Properties predicted by machine learning for known or invented materials (not calculations).

Formula & Symmetry & Method & Reflectivity at 450 nm [%] \\
\hline
Ba$_{5}$SrIn$_{4}$ & No. 123 & ML-DFT (r2SCAN) & 54.3 \\
Li$_{7}$As$_{2}$Ir & No. 139 & ML-DFT (r2SCAN) & 30.8 \\
SrCo$_{3}$Pt$_{2}$ & No. 191 & ML-DFT (r2SCAN) & 55.5 \\
Sr$_{2}$Ni$_{2}$Ge & No. 71 & ML-DFT (r2SCAN) & 45.6 \\
Th2V4SnP3 & P-4m2 & ML-DFT (r2SCAN) & 48.4 \\
Ta$_{5}$Pt$_{4}$ & No. 139 & ML-DFT (r2SCAN) & 52.3 \\
Sr$_{7}$CaMg$_{8}$Al$_{2}$Ag & No. 166 & ML-DFT (r2SCAN) & 61.2 \\
Sc$_{2}$In$_{2}$Ti & No. 71 & ML-DFT (r2SCAN) & 43.8 \\